Predictions of a model fitted to DFT for known or invented materials (not calculations)

When β-gadolinium molybdate (P-421m) is calculated with ML-r2SCAN+U, the hole effective mass is 23.8 mₑ.
We ran ML-r2SCAN+U on K3NaTi2Se8 (P-3m1) and found that its hole effective mass is 1.68 mₑ.
We ran ML-r2SCAN meta-GGA on Ba2CaH6 (Cmce) and found that its hole effective mass is 0.89 mₑ.
We ran ML-r2SCAN+rVV10 on Cs6SbTe5O11F7 (P1) and found that its hole effective mass is 9.7 mₑ.